CdZn4Sr2F14 (space group P-1) / ML-r2SCAN / electronic dielectric constant 2.32
Cu3Mg3Si11B3As18 (space group I-42m), 300 K / ML-r2SCAN+rVV10 / κ_L (isotopically pure) 5.9 W/(m·K)